Q: What does ML-r²SCAN give for AlCo4C3SeN3 (P4mm)?
A: The predicted band gap is 0.00 eV.

Q: What does ML-PBEsol give for V2PtN (R-3m)?
A: The predicted band gap is 0.00 eV.